Estimates from a network trained on simulations (not first-principles results)

With ML-HSE06, we obtain for sulfur-site oxygen (O<sub>S</sub>) in trigonal BaSc<sub>2</sub>TeSe<sub>2</sub>S (P-3m1) (remark: further charges may be stable) a (0/-) CTL above the VBM of 1.51 eV.
Calculations on antisite oxygen on the germanium sublattice (O<sub>Ge</sub>) in orthorhombic Al<sub>4</sub>GeO<sub>4</sub> (Cmc2<sub>1</sub>) with ML-r2SCAN with HSE06 band edges (remark: further charges may be stable) yield a (0/-) CTL above the VBM of 2.95 eV.
With ML-HSE06, we obtain for indium-site nickel (Ni<sub>In</sub>) in rhombohedral MgInPS (R3m) (remark: further charges may be stable) a (0/-) CTL above the VBM of 0.64 eV.
With ML-HSE06, we obtain for sulfur-site fluorine (F<sub>S</sub>) in orthorhombic RhAsS (Pmn2<sub>1</sub>) (remark: further charges may be stable) a (0/-) CTL above the VBM of 0.71 eV.
With ML-r2SCAN with HSE06 band edges, we obtain for antisite barium on the indium sublattice (Ba<sub>In</sub>) in orthorhombic BaIn<sub>2</sub>O<sub>4</sub> (Pnma) (remark: further charges may be stable) a (0/-) CTL above the VBM of 1.05 eV.
With ML-DD-RSH-CAM, we obtain for Hf on Se's site in Ag2PSe3 (P212121) (remark: further charges may be stable) a (0/-) CTL above the VBM of 1.34 eV.
Calculations on an oxygen self-interstitial (O<sub>i</sub>) in cubic Li<sub>3</sub>SbO<sub>3</sub> (I-43m) with ML-HSE06 (remark: further charges may be stable) yield a (0/-) CTL above the VBM of 2.36 eV.
With ML-r2SCAN with HSE06 band edges, we obtain for hafnium-site lanthanum (La<sub>Hf</sub>) in orthorhombic RbHfF<sub>5</sub> (Cmce) (remark: further charges may be stable) a (0/-) CTL above the VBM of 2.36 eV.